# Learned estimates of DFT results for materials that may not exist

With ML-r2SCAN, we obtain for an yttrium antimonide electrode on zirconia (remark: a learned potential made the glass) a unrelaxed work of separation of 2.0 J/m².
Calculations on an IrW electrode on alumina with ML-r2SCAN (remark: a learned potential made the glass) yield a unrelaxed work of separation of 2.3 J/m².
Calculations on a TaV electrode on hafnium oxide with ML-r2SCAN (remark: a learned potential made the glass) yield a unrelaxed work of separation of 3.5 J/m².
With ML-r2SCAN, we obtain for a CaMo electrode on hafnium oxide (remark: a learned potential made the glass) a unrelaxed work of separation of 2.8 J/m².
Calculations on a crystalline TiZrN2 electrode on alumina with ML-r2SCAN (remark: a learned potential made the glass) yield a unrelaxed work of separation of 1.6 J/m².
With ML-r2SCAN, we obtain for an In3Ni electrode on silica (remark: a learned potential made the glass) a unrelaxed work of separation of 0.0 J/m².
With ML-r2SCAN, we obtain for a crystalline Rh3Pt electrode on hafnium oxide (remark: a learned potential made the glass) a unrelaxed work of separation of 1.3 J/m².
Calculations on a Tl3Ir electrode on zirconia, with 4.5 O/nm² at the interface with ML-r2SCAN (remark: a learned potential made the glass) yield a unrelaxed work of separation of 1.9 J/m².
With ML-r2SCAN, we obtain for crystalline IrNi on amorphous ZrO2 (remark: a learned potential made the glass) a unrelaxed work of separation of 1.6 J/m².
Calculations on largely disordered Pb3Zr on amorphous Al2O3 with 2 O/nm² between them with ML-r2SCAN (remark: a learned potential made the glass) yield a unrelaxed work of separation of 1.8 J/m².
Calculations on Sr3Ni on amorphous Al2O3 with ML-r2SCAN (remark: a learned potential made the glass) yield a unrelaxed work of separation of 2.3 J/m².
Calculations on a Mn3Ir electrode on zirconia, with 2 O/nm² at the interface with ML-r2SCAN (remark: a learned potential made the glass) yield a unrelaxed work of separation of 2.9 J/m².
Calculations on a crystalline W3YC4 electrode on zirconia with ML-r2SCAN (remark: a learned potential made the glass) yield a unrelaxed work of separation of 2.3 J/m².
Calculations on a MoOs electrode on zirconia with ML-r2SCAN (remark: a learned potential made the glass) yield a unrelaxed work of separation of 3.0 J/m².
Calculations on a crystalline MoTa electrode on alumina, with 2 O/nm² at the interface with ML-r2SCAN (remark: a learned potential made the glass) yield a unrelaxed work of separation of 2.3 J/m².
With ML-r2SCAN, we obtain for a Zn3Ti electrode on zirconia (remark: a learned potential made the glass) a unrelaxed work of separation of 2.0 J/m².
With ML-r2SCAN, we obtain for an AlLu electrode on zirconia (remark: a learned potential made the glass) a unrelaxed work of separation of 3.7 J/m².
With ML-r2SCAN, we obtain for crystalline Pt3NiN4 on amorphous Al2O3 with 2 O/nm² between them (remark: a learned potential made the glass) a unrelaxed work of separation of 2.0 J/m².
Calculations on an AlY electrode on hafnium oxide with ML-r2SCAN (remark: a learned potential made the glass) yield a unrelaxed work of separation of 3.0 J/m².
Calculations on a crystalline Ru3Mo electrode on hafnium oxide with ML-r2SCAN (remark: a learned potential made the glass) yield a unrelaxed work of separation of 2.0 J/m².
With ML-r2SCAN, we obtain for Fe3Cr on amorphous Al2O3 (remark: a learned potential made the glass) a unrelaxed work of separation of 2.1 J/m².
With ML-r2SCAN, we obtain for crystalline WBa on amorphous ZrO2 with 2 O/nm² between them (remark: a learned potential made the glass) a unrelaxed work of separation of 2.8 J/m².
Calculations on a Pt3W electrode on hafnium silicate with ML-r2SCAN (remark: a learned potential made the glass) yield a unrelaxed work of separation of 0.9 J/m².
With ML-r2SCAN, we obtain for a LaZr electrode on zirconia (remark: a learned potential made the glass) a unrelaxed work of separation of 3.6 J/m².
Calculations on a Ca3Y electrode on alumina with ML-r2SCAN (remark: a learned potential made the glass) yield a unrelaxed work of separation of 3.2 J/m².
Calculations on a Zn3Ir electrode on alumina with ML-r2SCAN (remark: a learned potential made the glass) yield a unrelaxed work of separation of 1.1 J/m².
With ML-r2SCAN, we obtain for a Ni3Hf electrode on zirconia (remark: a learned potential made the glass) a unrelaxed work of separation of 2.8 J/m².
With ML-r2SCAN, we obtain for a crystalline Ta3CoN4 electrode on alumina, with 7 O/nm² at the interface (remark: a learned potential made the glass) a unrelaxed work of separation of 3.4 J/m².
With ML-r2SCAN, we obtain for a Mg3W electrode on hafnium oxide, with 4.5 O/nm² at the interface (remark: a learned potential made the glass) a unrelaxed work of separation of 3.1 J/m².
With ML-r2SCAN, we obtain for a LuSr electrode on zirconia (remark: a learned potential made the glass) a unrelaxed work of separation of 3.7 J/m².
With ML-r2SCAN, we obtain for a largely disordered yttrium electrode on hafnium silicate, with 4.5 O/nm² at the interface (remark: a learned potential made the glass) a unrelaxed work of separation of 3.4 J/m².
With ML-r2SCAN, we obtain for a crystalline ruthenium electrode on hafnium silicate, with 2 O/nm² at the interface (remark: a learned potential made the glass) a unrelaxed work of separation of 0.9 J/m².